# Predictions of a model fitted to DFT (not calculations)

Interstitial Cu in Ca3Al3TaSi2O14 (P321) was studied in ML-HSE06 (remark: further charges may be stable), where its (0/-1) level relative to the valence band maximum equals 5.12 eV.
the (001) CaYMgAl surface (P4mm) was studied in ML-r²SCAN, where its E_vac − EF equals 2.83 eV.
Within ML-HSE06, TiGeTe4 (P2/m) is found to have an estimated bandgap of 0.00 eV.
HgZrRh4Zn2 (P4/mmm) was studied in ML-r²SCAN, where its intrinsic resistivity at 300 K equals 11.5 μΩ·cm.
Within ML-HSE06 with spin–orbit coupling, the junction between MgS0.375Se0.625 and Al0.6875Ga0.3125As0.5Sb0.5, strained to InP (110) (remark: this method failed a lab check) is found to have a band offset VBM(MgS0.375Se0.625) − VBM(Al0.6875Ga0.3125As0.5Sb0.5) of -2.25 eV.
the (110) Mg2RhIn surface (F-43m) was studied in ML-r²SCAN, where its E_vac − EF equals 4.09 eV.
the (100) TiO2 surface (Pbca) was studied in ML-r2SCAN+rVV10, where its ionization potential (IP) equals 7.87 eV.
Within ML-r2SCAN+rVV10, amorphous 60Al2O3–40PbO (mol%) (remark: a learned potential made the glass) is found to have a mass density of 4.82 g/cm3.
a-Ge29Sb23Se48 was studied in ML-r2SCAN+D3 (remark: a learned potential made the glass), where its formation energy per atom equals -0.10 eV atom⁻¹.
LuRhHfO5 (Pc) was studied in ML-r²SCAN, where its enthalpy of formation equals -2.87 eV atom⁻¹.
BiSi (Cmcm) was studied in ML-r²SCAN, where its intrinsic resistivity at 300 K equals 22.9 μΩ·cm.
the Ag(110)/ML SnSe2 junction was studied in ML-r2SCAN+rVV10, where its work per unit area to rigidly separate the interface equals 1.09 J/m2.
Within ML-r2SCAN+U, FeAsO4·H2O (C2/c) is found to have an electron effective mass m* of 21.0 mₑ.
a-Sb43Ge7Se39Te11 was studied in ML-r2SCAN+rVV10 (remark: a learned potential made the glass), where its mass density equals 5.41 g/cm3.
Within ML-r2SCAN+rVV10, a-Lu13Se87 (remark: a learned potential made the glass) is found to have an elastic modulus of 17.0 GPa.
Within ML-r²SCAN, LuSc2BiC3O13 (P2) is found to have an effective mass of a hole (m*h) of 4.2 mₑ.